Estimates, from a fitted model

ML-estimated direct gap [eV]:
RbTb2CuS4: 2.07
MnLiPdSO₅: 2.53
Ga₄C₄Si: 2.60
Ga₁.₉₂Fe₀.₀₈O₃: 4.36
K₆VTlP₄: 1.38
HoZn₂C₂: 1.91
KCaAsS4: 3.08
Sn₀.₉₆In₀.₀₄S: 1.26
Ga₁.₄₇Sb₀.₅₃Te₀.₁₅: 0.81
EuMoCuSe₃: 1.21
Nb₀.₃Hf₀.₅N₀.₅O₁.₇ (P2₁/c, #14): 3.33
AgBi(VSe₃)₂: 0.58
Cu₀.₉₂Ag₀.₀₈I (F4̄3m, #216): 2.50
SrGa2SnAs4: 1.11
Zr₁.₈₆Na₀.₇Tl₀.₃S₄: 1.94
In₂FeHgS₅: 1.38
Hf₀.₄N₀.₅O₁.₅Ta₀.₆: 2.59
indium sulfide bromide: 3.47
NbZn₂Ag₃Se₆: 1.67
BiS₀.₁₇Se₀.₈₃I: 1.37
Rb₄SmLu₃Mg₃Te₁₁: 2.13
CaGd2Se4: 2.29
Zr₃Ni₄Sb₄: 1.20
GeS₀.₃Se₀.₇: 1.31
Sr2PdC2: 1.58
MgAs2: 1.77
CdCr2Te4: 0.89
Cs2AgBiBr0.7I5.3: 2.00
FeSn₂S₄: 1.07
B₂Mn₄O₁₁: 1.89
CdHg3C6S6N6Br2: 3.67
LiH5Ni2S: 2.98